Output of a DFT surrogate for possibly hypothetical materials (not simulated directly)

Calculations on intermetallic SrCu6Ni2 [P4/mmm] with ML-r2SCAN meta-GGA yield a −ε1/ε2 at 633 nm of 0.54.

With ML-r2SCAN meta-GGA, we obtain for Er2Rh2Zn [Immm] a −ε1/ε2 at 633 nm of 0.03.